These calculated values have been blurred a little, so none is exact

Q: What does approximate HSE06 give for interstitial Li beside Ba replacing a Hf atom in monoclinic HfO2 [P21/c] (remark: the host may rearrange around Ba_Hf(0))?
A: The binding energy, neutral complex from neutral partners is 4.71 eV.

Q: What does approximate HSE06 give for one Zr atom in place of a host Al atom paired with N occupying one O site at nearest-neighbour distance in α-Al2O3?
A: The charge-conserving binding energy for N_O(0) + Zr_Al(+1) → N_O–Zr_Al(+1) is 0.47 eV.